Surrogate-model predictions for materials that may not exist (not simulated directly).

Crystal; Symmetry; Case; Method; Result
TaIr₈; #139; -; ML-r²SCAN; elastic constant (C44) 238 GPa
AgZn₂ScSe₄; #121; evaluated at temperature T = 300 K; ML-r²SCAN+rVV10; frequency below which heat is carried (50%) 27 cm-1
Ca₄O₂(CO₄); #147; -; ML-r²SCAN+SOC; conduction spin splitting coefficient α 0.000 eV Å
Sr₂Rh₄ZnSn₃; #115; -; ML-r²SCAN; Poisson ratio 0.36
PuSi; #62; -; ML-r²SCAN; Young's modulus 126 GPa
Ba₅In₁₄Si₂Ge₂; #10; -; ML-HSE; density 6.1 g/cm³
Ba₂ZnSnSe₅; #36; -; ML-r²SCAN+rVV10 shifted to the HSE06 gap; refractive index at 589 nm (along c) 2.8
Ca₂FeIr₄Ge₃; #115; -; ML-r²SCAN; transverse sound speed 2.3 km/s
AgAuF4; C2/c; -; ML-r²SCAN; mean sound speed 1.4 km/s
C12H8ScN8NiO4; C2/c; -; ML-r²SCAN+rVV10; universal anisotropy index 6
La₂Mo₃O₁₂; #15; evaluated at temperature T = 300 K; ML-r²SCAN; frequency below which heat is carried (90%) 244 cm-1
Ba₅Ge₂Se; #8; -; ML-r²SCAN; elastic constant (C13) 12 GPa
NiInBaF₆; #149; -; ML-r²SCAN+U and HSE06; largest clamped film e31f 0.26 C/m²
Yb₅In₅Te₄I₆; #2; -; ML-r²SCAN; cohesive energy 3.1 eV/atom
Zr₃Ni₂Au₃; #189; -; ML-r²SCAN; elastic constant (C11) 239 GPa
Y₃Na₂Sc₉; #71; -; ML-r²SCAN; colour CIELAB (L*) 78
LaGaIn₂; #63; -; ML-r²SCAN; states at Fermi level with spin-orbit coupling 0.35 per eV per atom
Na₄Hf₈Cr₃CoO₂₄; #15; -; ML-r²SCAN+U and HSE06; electronic polarisability 48 Å³ per formula unit
Rb2Mg5Al4Au6C12N18; P-1; -; ML-r²SCAN shifted to the HSE06 gap; Abbe number 14
NiBiZrS₃; #11; -; ML-r²SCAN; density 5.9 g/cm³
Ca3Sc2Si3O12; Ia-3d; -; ML-r²SCAN; cohesive energy 6.6 eV/atom
Ni₂Sn₄Pd; #140; -; ML-r²SCAN; log moment slope with log volume 4.2
La₂Zn₆In₃; #140; -; ML-r²SCAN; Poisson ratio 0.26
Sr₂LuSbO₆(001) surface; #14; -; ML-r²SCAN+U; tensile surface stress averaged over directions 1.1 N/m
Ti₃PbH; #221; -; ML-r²SCAN; daylight through a 10 nm film 22 %
RbB₄CN₃; #14; evaluated at temperature T = 300 K; ML-r²SCAN; heat capacity weighted anharmonic linewidth percent of frequency 1.6
Y₂Zr₃Ga₂₀Si₁₀; #58; -; ML-r²SCAN; mean phonon frequency 181 cm-1
Ta₂VS₆; #47; -; ML-r²SCAN+rVV10; lead of parallel spins over the best other order -31 meV per magnetic atom
Mg₄Sc₇; #12; -; ML-r²SCAN; states at Fermi level 0.8 per eV per atom
Y₃Sc₂Ga₃O₁₂ garnet; -; -; ML-r²SCAN; net magnetic moment 0.00 μB per atom
BaTi9SnO21; P-1; -; ML-r²SCAN; birefringence 0.13
Zr4AlPt3; P63/mcm; -; ML-r²SCAN; interband ε2 (1.5 eV) 26